Machine-learning estimates (not simulated directly):

* monolayer SnS supported on PdBi₂: ML-r²SCAN+rVV10 with HSE06 band edges (remark: this method failed a lab check) n-SBH 0.79 eV